Surrogate-model predictions

Within surrogate HSE06, a nearest-neighbor pair of yttrium substituting for gallium and a beryllium atom occupying a gallium site in zinc-blende GaAs [F-43m] is found to have a binding energy for Be_Ga(-1) + Y_Ga(0) → Be_Ga–Y_Ga(-1) of 0.13 eV. Vanadium at an interstitial site next to a lanthanum atom occupying a hafnium lattice site in hafnium(IV) oxide [Pca2₁] was studied in ML-HSE, where its binding energy of the complex (isolated defects minus complex) for La_Hf′ + vanadiumᵢ′′′ -> (La_Hf–vanadiumᵢ)′′′′ equals 0.09 eV.